Machine-learning estimates, not calculations

ML-HSE06 run on carborundum (P63mc, #186), Fe(i) migration, 4H, charge state +1 finished: migration barrier = 2.4 eV